Estimates, from a fitted model

Columns: ML-estimated low-frequency dielectric constant; ML-estimated enthalpy of formation [eV per atom]
GeBi2Se3S2: 57 -0.35
Sr3Lu(ErO3)3: 19.3 -3.63
Ca0.8Mn0.2O: 12.8 -3.03
LiSr3SbO6: 14.8 -2.69
CoSeSO6: 7.3 -1.27
K0.11Na0.89NbO3: 59 -2.72
La2MnCuO6: 23.5 -2.74
Ca4ErAl3O10: 11.8 -3.49